Machine-learning estimates, not calculations

Formula; Space group; System; Theory; Remark; Result
θ-Al2O3; -; missing O atom beside Te at an O site; surrogate HSE06; shallow levels aren't counted; +3/+2 level relative to the VBM 0.61 eV
wurtzite GaN; -; nearest-neighbour configuration of the Nb-on-Ga substitution and S occupying one N site; ML-predicted HSE06; -; charge-conserving binding energy for Nb_Ga(+2) + S_N(+1) → Nb_Ga–S_N(+3) -1.18 eV
MgO; Fm-3m; Nb on Mg's site next to Sc on Mg's site; ML-HSE06; shallow levels aren't counted; position of the +3/+2 level above the VBM 3.23 eV
zinc-blende GaAs; -; Ti_Ga-Zn_Ga complex; surrogate HSE06; -; stabilization energy of the pair in Ti_Ga(0) + Zn_Ga(-1) → Ti_Ga–Zn_Ga(-1) 0.04 eV
zinc-blende GaP; -; nearest-neighbour configuration of one Te atom in place of a host P atom and the Na_i defect; ML-estimated HSE06; -; binding energy (positive if they attract) (between neutral defects) -0.19 eV
alpha-quartz GeO2; P3121; Zr-on-Ge substitution with substitutional C on the Ge site as its nearest neighbour; ML-predicted HSE06; -; binding energy of the pair in charge state 0 0.5 eV
LiTaO3; R3c; 0 state of S(O) diffusing via V(O), rhombohedral; ML-HSE06; -; migration barrier 3.53 eV
SiC; F-43m; W atom at an interstitial site [0], 3C; ML-r2SCAN; -; migration energy 2.21 eV
cubic Y2O3; Ia-3; Ca at a site normally held by Y adjacent to one Zn atom in place of a host Y atom; ML-HSE06; -; complex binding energy, Ca_Y(-1) + Zn_Y(-1) → Ca_Y–Zn_Y(-2) -0.08 eV
zinc-blende ZnTe; -; Nb substituting for Zn immediately neighbouring Ga occupying one Te site; ML-HSE06; -; neutral binding energy 1.66 eV
polar orthorhombic HfO2; -; W replacing a Hf atom paired with Zr at a Hf site; ML-HSE06; -; binding energy (positive if they attract) (W_Hf(0) + Zr_Hf(0) → W_Hf–Zr_Hf(0)) 0 eV
bixbyite In2O3; -; Sr on the In sublattice paired with Cd substituting for In at nearest-neighbour distance; ML-HSE06; -; binding energy (attraction positive) for Cd_In(-1) + Sr_In(-1) → Cd_In–Sr_In(-2) -0.36 eV
crystalline InGaZnO4, with Ga and Zn ordered in rows; -; Hf on In's site next to Na on In's site; ML-predicted HSE06; shallow levels aren't counted; energy of the 0/-1 transition above the valence band top 0.62 eV
diamond; -; nearest-neighbour configuration of a single Co interstitial and S occupying one C site; ML-estimated HSE06; -; binding energy, neutral complex from neutral partners 2.08 eV
zinc-blende ZnSe; -; substitutional In on the Zn site and an interstitial Mn atom on neighbouring sites; ML-HSE06; shallow levels aren't counted; CBM-referenced depth of ε(+2/+1) 0.97 eV
hexagonal La2O3; P-3m1; Sr-on-La substitution immediately neighbouring an extra Ni atom between lattice sites; ML-estimated HSE06; shallow levels aren't counted; transition level above valence band (0/-1) 3.07 eV
α-quartz SiO2; -; extra C atom between lattice sites with the O monovacancy as its nearest neighbour; ML-predicted HSE06; -; energy released by the reaction v_O(0) + C_i(+2) → v_O–C_i(+2) 2.53 eV
β-Si3N4; -; nearest-neighbor pair of Ti substituting for Si and a Nb_Si substitution; surrogate HSE06; -; binding energy in the neutral charge state 0.61 eV
bixbyite Sc2O3; -; one H atom in an interstitial position adjacent to one Cr atom in an interstitial position; surrogate HSE06; -; binding energy evaluated at mid-gap -0.18 eV
wurtzite ZnO; -; V_O defect and the Be_Zn substitutional defect side by side; ML-HSE06; shallow levels aren't counted; transition level above valence band (+2/0) 2.05 eV
tetragonal SrTiO3; -; C on Sr's site next to Si on Ti's site; surrogate HSE06; shallow levels aren't counted; ε(+3/+2) above the valence band maximum 0.47 eV
Hf0.5Zr0.5O2 in hafnia's polar orthorhombic form, with Hf and Zr in alternate (001) planes; -; yttrium at a hafnium site beside beryllium substituting for zirconium; ML-predicted HSE06; shallow levels aren't counted; transition level above valence band (0/-1) 1.05 eV
anatase TiO2; -; Li on Ti's site next to interstitial C; estimated HSE06; -; binding energy (positive if they attract) (between neutral defects) 7.36 eV
AlN; P63mc; mobile interstitial S [+2], wurtzite; estimated r2SCAN; -; migration enthalpy 1.69 eV